Predictions of a model fitted to DFT (not calculations)

At the ML-r2SCAN with HSE06 band edges level, TiPdGe on α-Ga2O3(0001) (remark: this method failed a lab check) shows a Schottky barrier height for electrons of 0.3 eV.
At the ML-r2SCAN+rVV10 level, the 1L ZrSe2/Cu(111) interface shows an unrelaxed separation energy per unit area of 1.0 J m⁻².
At the ML-r2SCAN+rVV10 level, the tetragonal Nb2CdSiTe4(211) surface in I-42m shows an E_vac − E_VBM of 4.7 eV.
At the ML-r2SCAN with HSE06 band edges level, MnSi on AlN(000-1) (remark: this method failed a lab check) shows a Schottky barrier height for electrons of 2.3 eV.
According to ML-r2SCAN+rVV10 with HSE06 band edges, Fm-3m BaF2(110) on top of Pn-3m SiC2N4(110) has a valence band discontinuity ΔEv (positive if higher in BaF2) of -0.9 eV.
According to ML-r²SCAN, cubic TaMnFeNi in F-43m has an enthalpy of formation of -0.1 eV/atom.
According to ML-r²SCAN, tetragonal NaTe2 in I-42d (for T = 300 K) has an isotopically pure κph of 0.4 W m⁻¹ K⁻¹.
At the ML-r2SCAN+rVV10 with HSE06 band edges level, monolayer PtSe2 on Fe(100) (remark: this method failed a lab check) shows a Schottky barrier height for electrons of 1.2 eV.